Surrogate-model predictions

Crystal, Method, Work of separation [J/m²]
V2O5(001)/Bi2Se3(0001) junction, estimated r2SCAN+rVV10, 0.2